Surrogate-model predictions

[estimated r²SCAN+rVV10] ErSb(100) [Fm-3m] with an IrGe(101) [Pnma] overlayer: work of separation = 1.79 J/m2